yttrium rhodium phosphide YRh8P2 (C2/m), (001) slab
functional: ML-RPBE
Ead of O using RPBE: 0.06 eV

Sc2B2N(0001) slab (R-3m)
functional: ML-DFT-r2SCAN
r2SCAN-calculated adsorption energy E_ads for CO: -2.95 eV

Sc2Ga5AlO12 (P21), (10-1) surface
functional: ML-DFT-r2SCAN
r2SCAN-calculated adsorption energy E_ads for H2O: -1.27 eV

FeMnPt (P4/nmm), (001) surface
functional: ML-RPBE
Ead of N using RPBE: 0.63 eV

chalcopyrite LiAlTe2(110) slab
functional: ML-RPBE
Ead of O using RPBE: 0.46 eV

hafnium nitride Hf7N8 (P-1), (100) slab
functional: ML-RPBE
Ead of S using RPBE: -1.41 eV

intermetallic ZrTaMnRu(100) slab (P4mm)
functional: ML-DFT-r2SCAN
ΔE_O* (r2SCAN): -2.85 eV

intermetallic SrGd2Pd5Pb2(001) slab (P4mm)
functional: ML-RPBE
ΔE_CO* (RPBE): -0.60 eV

Ba2Hf2Zn3Ga2Pd3(001) slab (C2/m)
functional: ML-DFT-r2SCAN
ΔE_H* (r2SCAN): -0.34 eV

manganese thallium indium telluride Mn6Tl3InTe12 (P3m1), (01-12) slab
functional: an ML model of the study of adsorption in HSE06 (starting from r2SCAN's structures)
ΔE_ads(OH) at the HSE06 level: 0.37 eV

intermetallic ZrBiLi(100) slab (P21/c)
functional: an ML model of the study of adsorption in HSE06+D4 (starting from r2SCAN's structures)
HSE06-D4 adsorption energy of CO: -1.56 eV

Ga (Fm-3m), (211) surface
functional: ML-DFT-r2SCAN
ΔE_O* (r2SCAN): -0.16 eV

LaNi2GeSb(101) slab (P4/nmm)
functional: ML-RPBE
Ead of O using RPBE: -0.92 eV

CaCd5O6 (C2/m), (131) surface
functional: ML-RPBE
ΔE_H2O* (RPBE): -0.41 eV

ThCr2Si2-type CeNi2As2(112) slab
functional: ML-RPBE
Ead of O using RPBE: -0.41 eV

Nb2AlCo3 (P63/mmc), (10-13) surface
functional: an ML model of the study of adsorption in HSE06 (starting from r2SCAN's structures)
E_ads(O) from HSE06: -2.04 eV

nickel niobium germanide Ni3NbGe4 (Pm), (012) slab
functional: ML-DFT-r2SCAN
r2SCAN-calculated adsorption energy E_ads for H2O: -0.77 eV

Sc2ZnIr5B2 (P4/mbm), (311) surface
functional: ML-RPBE
Ead of C using RPBE: 1.39 eV

Zr2SiN(10-10) slab (P63/mmc)
functional: ML-DFT-r2SCAN
ΔE_H* (r2SCAN): -0.50 eV

intermetallic Ti9Ir2PtRh3(10-11) slab (P6422)
functional: an ML model of the study of adsorption in HSE06+D4 (starting from r2SCAN's structures)
HSE06-D4 Ead of H: -1.21 eV

potassium tantalum selenide KTaSe3 (Pnma), (110) slab
functional: an ML model of the study of adsorption in HSE06+D4 (starting from r2SCAN's structures)
HSE06-D4 Ead of H: 0.44 eV

titanium palladium germanide TiPd6Ge (R-3m), (0001) slab
functional: an ML model of the study of adsorption in HSE06+D4 (starting from r2SCAN+rVV10's structures)
HSE06-D4 Ead of S: -1.52 eV

lanthanum nickel iridium oxide LaNiIrO6 (P312), (11-20) slab
functional: ML-DFT-r2SCAN
r2SCAN-calculated adsorption energy E_ads for H2O: -1.04 eV

hafnium telluride Hf7Te6 (P-1), (101) slab
functional: ML-RPBE
Ead of O using RPBE: -2.25 eV